Surrogate-model predictions for known or invented materials (not first-principles results).

## Bi(0001)/PbF2(110)
ML-r2SCAN+rVV10 with HSE06 band edges results
electron barrier: 2.5 eV

## CuZn(110)/MgCO3(10−14)
ML-r2SCAN+rVV10 with HSE06 band edges results
electron barrier: 2.9 eV

## Li(110) on MgSiN2(100) (β-NaFeO2 structure)
ML-r2SCAN+rVV10 with HSE06 band edges results
electron barrier: 2.6 eV

## Au(111)/CaO(001)
ML-r2SCAN+rVV10 with HSE06 band edges results
electron barrier: 3.6 eV

## Fe(110)/BaO-ended BaTiO3(001)
ML-r2SCAN+rVV10 with HSE06 band edges results
electron barrier: 0.2 eV

## Nb(110) on Sc2O3(110) (bixbyite structure)
ML-r2SCAN+rVV10 with HSE06 band edges results
electron barrier: 1.5 eV

## Pt(001) on LaInO3(001) (orthorhombic perovskite structure)
ML-r2SCAN+rVV10 with HSE06 band edges results
electron barrier: 2.1 eV

## TiAl(101) on TiO2-ended BaTiO3(001) (cubic perovskite structure)
ML-r2SCAN+rVV10 with HSE06 band edges results
electron barrier: -0.1 eV

## TiAl(101)/NaTaO3(010)
ML-r2SCAN+rVV10 with HSE06 band edges results
electron barrier: 0.0 eV

## RuAl(110)/SnO2(100)
ML-r2SCAN+rVV10 with HSE06 band edges results
electron barrier: -0.4 eV

## Zn(0001)/PbF2(111)
ML-r2SCAN+rVV10 with HSE06 band edges results
electron barrier: 2.0 eV

## Cu3Au(111) on YF3(111) (β-YF3 structure)
ML-r2SCAN+rVV10 with HSE06 band edges results
electron barrier: 4.4 eV

## W(110) on GeO2(100) (rutile structure)
ML-r2SCAN+rVV10 with HSE06 band edges results
electron barrier: 0.3 eV

## Sn(100)/Ca-ended CaSnO3(010)
ML-r2SCAN+rVV10 with HSE06 band edges results
electron barrier: 0.4 eV

## Ir(111)/BaO(001)
ML-r2SCAN+rVV10 with HSE06 band edges results
electron barrier: 2.1 eV